Surrogate-model predictions

Formula  Symmetry  System  Method  Migration barrier [eV]
germanium  -  Hf atom at an interstitial site with charge +1  estimated r2SCAN  1.86
SrTiO3  I4/mcm  mobile interstitial W [+2], tetragonal  surrogate r2SCAN  1.86